compound & space group & system & functional & remark & result \\
\hline
Sn$_{2}$ZnSb$_{2}$ & R-3m & - & ML-r²SCAN+rVV10 & - & bulk modulus 51.6 GPa \\
palladium thiophosphate (Pd$_{3}$P$_{2}$S$_{8}$) & P-3m1 & hydrogen in an interstitial position (H$_{\mathrm{i}}$) & ML-r²SCAN+rVV10 with HSE06 band edges & further charges may be stable & transition level above valence band (+1/0) 1.84 eV \\
solid solution of antimony in nickel at a temperature of 650 K & - & - & ML-DFT (r2SCAN) & - & free energy of segregation to grain boundaries -0.74 eV \\
Pd$_{2}$YSr$_{2}$ & P4/mbm & - & ML-DFT (r2SCAN) & - & plasma frequency 2.45 eV \\
CoGeNb$_{2}$O$_{8}$ & C2/m & - & ML-r²SCAN+U & - & bulk modulus 207 GPa \\
SnCa$_{2}$SrS$_{4}$ & P2/m & - & ML-r²SCAN+rVV10 & without LO-TO splitting & highest zone-center phonon frequency 273 cm⁻¹ \\
cubic elpasolite YKCs$_{2}$F$_{6}$ (210) & - & from the bulk band edges & ML-DFT (r2SCAN) & - & ionization potential 7.43 eV \\
Pd$_{8}$S$_{2}$P (51-1) & C2/m & - & ML-RPBE & - & adsorption energy of O by RPBE 1.24 eV \\
bilayer HfCl3 & - & - & ML-r²SCAN+rVV10 & this method failed a lab check & work of separation 0.199 J/m² \\
Ti$_{6}$Mn$_{2}$N$_{9}$ & P-31m & - & ML-DFT (r2SCAN) & - & bulk modulus 230 GPa \\
SnSr$_{3}$S$_{4}$ (010) & Cmmm & from the bulk band edges & ML-DFT (r2SCAN) & - & ionization potential 4.11 eV \\
Cu3NbO3Se & R3m & - & ML-r²SCAN and r²SCAN+rVV10 & - & static dielectric constant 9.0 \\